Rough figures, taken from calculations and perturbed at random

approximate HSE06 gives Ga at a Si site beside B on the C site in 4H-SiC a stabilization energy of the pair in B_C(0) + Ga_Si(-1) → B_C–Ga_Si(-1) of 0.36 eV. approximate HSE06 gives N substituting for O directly beside N on the O sublattice in HfO2 (Pca21) a pair binding energy at total charge +2 of 2.69 eV. approximate HSE06 predicts that substitutional Ca on the Al sublattice paired with La in place of one Al atom in α-Al2O3 (remark: the host may rearrange around Ca_Al–La_Al(+1)) has a stabilization energy of the pair in Ca_Al(0) + La_Al(+1) → Ca_Al–La_Al(+1) of 0.61 eV. approximate HSE06 predicts that a single H interstitial with the La_Zr substitutional defect as its nearest neighbour in monoclinic ZrO2 has a Fermi-level-dependent binding energy at the conduction band's bottom of 0.14 eV. approximate HSE06 gives a Fe_Ga substitution paired with a H_i interstitial in β-Ga2O3 a complex binding energy for total charge +2 of -0.44 eV.